Estimated by a model fitted to DFT

At the surrogate r²SCAN+rVV10 level, I4/mmm Y2BiO2(101) on I41/amd Sn(110) shows an ideal work of separation of 1 J/m².
At the surrogate r²SCAN+rVV10 level, SrMg (110)/TaN (10-10) (P-6m2) shows an ideal work of separation of 1.95 J/m².